Estimates, from a fitted model

Columns: ML-estimated elastic constant C44 [GPa]; ML-estimated melting point [K]; ML-estimated enthalpy of formation ΔH_f [eV/atom]; ML-estimated thermal conductivity [W/(m K)]
Mg0.99Mn0.01O2H2 | 21.8 1013 -1.9 15.7
lithium chlorate (LiClO3) | 13.4 498 -0.78 1.71
F2 | 1.66 78.0 -0.22 2.33
Ti0.9In0.1 | 61 1671 -0.10 5.7
Pr1.75Sm0.25B2.931 | 53 1945 -0.53 15.0
Sm0.8Pr0.2 | 20.8 1250 -0.05 7.6
praseodymium titanate (Pr2Ti2O7) | 75 1980 -3.6 1.76
Ir3Ge | 101 1801 -0.18 6.0
Hf0.92Se0.98O0.02 | 111 2254 -1.3 3.52
Na3B2N3 | 14.9 1124 -0.79 6.6
Fe0.58Ni0.42 | 97 1462 -0.04 72
Ti0.49Ni1.51 | 91 1653 -0.46 10.9
Bi3.5Mo3Se3.5 | 26.0 1197 -0.31 1.52
Ca(HSe)2 | 9.5 767 -0.9 4.17
Mo3Sb5.9Te1.1 | 72 1462 -0.16 3.78
CaZn(CO3)2 | 38.7 1248 -2.1 3.11